Exercise 4. Use the fact that the ML-estimated electron affinity χ of BiN is 5.51 eV.